The following values are all machine-learning estimates of the named functional's results, rather than calculations or measurements. Some random noise has been added.

With exchange and correlation described by estimated HSE06, the capture energy (drop in energy on adding one neutral interstitial to the neutral cluster) for the Zn_i defect bound to a vacancy decorated with three Ga on adjacent substitutional sites in diamond-cubic Ge is 3.3 eV.
System: As on a host lattice site at the HfGa3/Si(110) interface (remark: an idealized interface); functional: estimated r²SCAN; segregation energy (negative when the best interface site is more stable than a site inside the semiconductor): -0.9 eV.
With the estimated HSE06 functional, the binding energy Eb (energy cost of separating the pair) for neutral pair from neutral constituents for a Hf–Ca defect pair (Hf_i–Ca_Ge) in α-Ge works out to 2.5 eV.
The value we adopt for the estimated HSE06 binding energy (positive if they attract) (between neutral defects) of the P_O–W_Ge center in tetragonal germanium dioxide is 0.6 eV.
The predicted association energy (energy released on pairing) for neutral pair from neutral constituents for the Ga-Mg pair (Ga_Si–Mg_Si) in diamond cubic Si (Fd-3m, cubic), using estimated HSE06, is 0.7 eV.
We consider Cd(0001) on B-terminated CuAl2-type Ta2B(001) with Zr impurities at 7.0e14 cm⁻² trapped beneath the film (remark: this method has passed no lab check, and failed one on pairs that react), for which the estimated r2SCAN+rVV10 relaxed work of separation (impurity left on the energetically preferred surface) is 2.7 J m-2.
Turning to the Y–Pd complex (Y(B)–Pd(i)) in zinc-blende BN, the estimated HSE06 binding energy (positive if they attract) (between neutral defects) amounts to 1.94 eV.
Here the complex binding energy (neutral defects, > 0 is attractive) for a calcium–sodium defect pair (Ca_Si–Na_Ge) in zinc-blende SiGe (#216, ordered alloy phase) is given by estimated HSE06 as about 2.9 eV.
This section concerns the Au_Ge–Fe_Ge complex in α-Ge, whose binding energy (positive if they attract) (between neutral defects) in estimated HSE06 is about 0.4 eV.
In the estimated r²SCAN description of Ir(111) deposited over C at 4.1 atoms per nm² on B-type pentoxide-type Nb2O5(110) (remark: not checked against measurements), the relaxed work of separation is 0.42 J m-2.
When the O–W complex (O(i)–W(i)) in zinc-blende Si0.5Ge0.5 (F-43m, ordered mixed crystal) is treated with estimated HSE06, the association energy (positive if bound) for neutral pair from neutral constituents is 0.1 eV.
With estimated HSE06, the defect-defect binding energy for Be occupying one Te site and the V_Mo defect side by side in MoTe2 monolayer (remark: all defects neutral) is 2.1 eV.
In the case of the S_Ge–Se_Ge center in diamond-cubic germanium (Fd3̄m, #227), the binding energy (positive if they attract) (between neutral defects) from estimated HSE06 is 1.6 eV.
Using estimated HSE06, we find that the binding energy (positive if they attract) (between neutral defects) for a substitutional N impurity complexed with a substitutional Co impurity (N_Si–Co_Si) in silicon-I is 1.8 eV.
Method: estimated r²SCAN; property: interface segregation energy (lowest-energy interface site minus semiconductor bulk site); structure: the In (body-centred tetragonal)/SiGe(001) interface with one Se atom in place of a host Si atom (remark: an idealized interface); value: -1.2 eV.
[estimated HSE06] The E$_{b}$ (> 0 is attractive) for neutral pair from neutral constituents for a Ni$_{Si}$-Pd$_{i}$ pair in Si-I is 1.9 eV.
